Estimated by a model fitted to DFT

zinc-blende InP (space group F-43m), empty In lattice site directly beside B occupying one In site / surrogate HSE06 (remark: shallow levels aren't counted) / transition level for 0/-1 relative to the VBM: 0.58 eV
4H-SiC, S on C's site next to Sb on Si's site / ML-HSE06 (remark: shallow levels aren't counted) / +2/+1 transition level relative to the CBM (downward): 1.43 eV